Estimated by a model fitted to DFT

monoclinic hafnia, Al diffusing interstitially, q=+1 by surrogate r2SCAN meta-GGA -> migration barrier 2.54 eV
theta-aluminum oxide, $\mathrm{H_{i}}$–$\mathrm{Mn_{Al}}$ by ML-estimated HSE06 hybrid DFT (remark: shallow levels aren't counted) -> transition level above valence band (+1/0) 2.43 eV
ordered Hf$_{0.5}$Zr$_{0.5}$O$_2$ [Pc, no. 7], $\mathrm{W_{Hf}}$–$\mathrm{Ba_{Zr}}$, an ordered alloy by estimated HSE06 hybrid DFT -> binding energy (positive if they attract) (between neutral defects) 4.55 eV
zinc-blende SiGe [F-43m], Au on Si's site next to Sb on Si's site, an ordered alloy by ML-HSE06 hybrid DFT (remark: shallow levels aren't counted) -> transition level above valence band (0/-1) 0.63 eV
bixbyite indium(III) oxide [Ia$\bar{3}$, no. 206], $\mathrm{Sc_{In}}$–$\mathrm{B_{In}}$ by ML-HSE06 hybrid DFT -> binding energy (positive if they attract) (B_In(+1) + Sc_In(0) → B_In–Sc_In(+1)) 0.26 eV
wurtzite zinc(II) oxide, $\mathrm{F_{i}}$–$\mathrm{V_{Zn}}$ by ML-predicted HSE06 hybrid DFT (remark: shallow levels aren't counted) -> transition level above valence band (0/-1) 0.89 eV
wurtzite gallium(III) nitride [P6$_3$mc, no. 186], $\mathrm{W_{Ga}}$–$\mathrm{Li_{Ga}}$ by surrogate HSE06 hybrid DFT -> binding energy (positive if they attract) (Li_Ga(-1) + W_Ga(+3) → Li_Ga–W_Ga(+2)) 1.83 eV
monoclinic gallium(III) oxide, $\mathrm{Co_{i}}$–$\mathrm{As_{O}}$ by ML-estimated HSE06 hybrid DFT -> binding energy (positive if they attract) (As_O(-1) + Co_i(+1) → As_O–Co_i(0)) 0.66 eV
cubic scandia, $\mathrm{I_{O}}$–$\mathrm{Ca_{Sc}}$ by surrogate HSE06 hybrid DFT -> binding energy (positive if they attract) (between neutral defects) 5.15 eV
α-quartz silicon dioxide [P3$_2$21, no. 154], $\mathrm{Na_{Si}}$–$\mathrm{Al_{Si}}$ by ML-HSE06 hybrid DFT -> binding energy (positive if they attract) (between neutral defects) 2.11 eV
c-silicon, $\mathrm{N_{i}}$–$\mathrm{Zn_{Si}}$ by surrogate HSE06 hybrid DFT -> binding energy (positive if they attract) (between neutral defects) 1.73 eV
cuprite copper(I) oxide, $\mathrm{Zn_{Cu}}$–$\mathrm{Ca_{Cu}}$ by surrogate HSE06 hybrid DFT -> binding energy (positive if they attract) (between neutral defects) 0.92 eV
hexagonal lanthana, $\mathrm{N_{i}}$–$\mathrm{Cl_{i}}$ by ML-estimated HSE06 hybrid DFT -> binding energy (positive if they attract) (Cl_i(0) + N_i(0) → Cl_i–N_i(0)) 0.88 eV
2H-tungsten disulphide [P6$_3$/mmc, no. 194], $\mathrm{Ti_{W}}$–$\mathrm{Ga_{W}}$ by estimated HSE06 hybrid DFT -> binding energy (positive if they attract) (between neutral defects) 0.2 eV
ZrSiO4 [I41/amd], vacancy of O next to interstitial Be by surrogate HSE06 hybrid DFT -> binding energy (positive if they attract) (between neutral defects) 1.61 eV
rutile germania, $\mathrm{H_{i}}$–$\mathrm{C_{i}}$ by surrogate HSE06 hybrid DFT (remark: shallow levels aren't counted) -> transition level above valence band (+2/+1) 1.84 eV
hexagonal boron nitride, $\mathrm{Co_{i}}$–$\mathrm{Al_{B}}$ by ML-HSE06 hybrid DFT -> binding energy (positive if they attract) (between neutral defects) 1.9 eV
InGaZnO4 [P2/m], La on Zn's site next to Nb on Ga's site, an ordered alloy by ML-HSE06 hybrid DFT -> binding energy (positive if they attract) (La_Zn(+1) + Nb_Ga(+2) → La_Zn–Nb_Ga(+3)) -0.39 eV
disilicon dinitride oxide [Cmc2$_1$, no. 36], $\mathrm{P_{N}}$–$\mathrm{B_{Si}}$ by ML-predicted HSE06 hybrid DFT (remark: shallow levels aren't counted) -> transition level above valence band (0/-1) 2.54 eV
2H-aluminum nitride, $\mathrm{K_{i}}$–$\mathrm{Sc_{Al}}$ by ML-estimated HSE06 hybrid DFT (remark: shallow levels aren't counted) -> transition level above valence band (+1/-1) 5.24 eV
3C-silicon carbide [F$\bar{4}$3m, no. 216], $\mathrm{V_{C}}$–$\mathrm{Pt_{Si}}$ by surrogate HSE06 hybrid DFT (remark: shallow levels aren't counted) -> transition level above valence band (+1/0) 1.01 eV
cassiterite (stannic oxide), $\mathrm{V_{Sn}}$–$\mathrm{C_{O}}$ by surrogate HSE06 hybrid DFT -> binding energy (positive if they attract) (between neutral defects) 7.64 eV
monoclinic zirconium dioxide [P2$_1$/c, no. 14], $\mathrm{Cu_{Zr}}$–$\mathrm{C_{Zr}}$ by estimated HSE06 hybrid DFT (remark: shallow levels aren't counted) -> transition level above valence band (-2/-3) 2.97 eV
fluorite calcium fluoride, $\mathrm{H_{i}}$–$\mathrm{Y_{Ca}}$ by surrogate HSE06 hybrid DFT -> binding energy (positive if they attract) (Y_Ca(-1) + H_i(-1) → Y_Ca–H_i(-2)) -0.22 eV
cubic boron arsenide [F$\bar{4}$3m, no. 216], $\mathrm{As_{i}}$–$\mathrm{Ca_{B}}$ by ML-predicted HSE06 hybrid DFT -> binding energy (positive if they attract) (Ca_B(+1) + As_i(+1) → Ca_B–As_i(+2)) 0.81 eV
diamond-cubic germanium, $\mathrm{Cl_{i}}$–$\mathrm{P_{Ge}}$ by surrogate HSE06 hybrid DFT (remark: shallow levels aren't counted) -> transition level above valence band (+2/+1) 0.27 eV
2H-molybdenum disulphide, $\mathrm{Se_{S}}$–$\mathrm{Ba_{Mo}}$ by surrogate HSE06 hybrid DFT (remark: shallow levels aren't counted) -> transition level above valence band (-1/-2) 0.82 eV
diamond-cubic carbon, $\mathrm{V_{C}}$-mediated $\mathrm{Hf_{C}}$ diffusion, q=-1 by ML-predicted HSE06 hybrid DFT -> migration barrier 8.7 eV
cubic yttria, $\mathrm{O_{i}}$–$\mathrm{Nb_{Y}}$ by ML-HSE06 hybrid DFT -> binding energy (positive if they attract) (Fermi level at mid-gap) 1.52 eV
fcc iridium, $\mathrm{V_{Ir}}$-mediated $\mathrm{Be_{Ir}}$ diffusion by ML-estimated r2SCAN meta-GGA -> migration barrier 1.8 eV
CdTe [F-43m], C migration by the vacancy mechanism, zinc-blende, on Te's site, paired with a vacancy of Te, charge -2 by estimated HSE06 hybrid DFT -> migration barrier 1.92 eV
C54 titanium disilicide, $\mathrm{V_{Si}}$-mediated $\mathrm{F_{Si}}$ diffusion by ML-r2SCAN meta-GGA -> migration barrier 0.99 eV